A fitted model's guesses for known or invented materials (not calculations).

When the aluminum phosphide/GaP0.125As0.875 heterojunction, (001) orientation, at the in-plane lattice constant of AlP is calculated with ML-HSE06 + SOC (remark: this method failed a lab check), the hole barrier from the first layer into the second is -1.24 eV.

We ran ML-HSE06 + SOC on the gallium antimonide/Al0.8125Ga0.1875As0.4375Sb0.5625 heterojunction, (001) orientation, at the in-plane lattice constant of GaAs (remark: this method failed a lab check) and found that its hole barrier from the first layer into the second is 0.82 eV.